Estimates for ideal, clean interfaces

Crystal & Theory & Remark & Work of separation [J/m²] \\
\hline
HoHg (100)/ZnSiN2 (010) & ML-estimated r2SCAN+rVV10 & this method failed a lab check: work of separation & 3.3 \\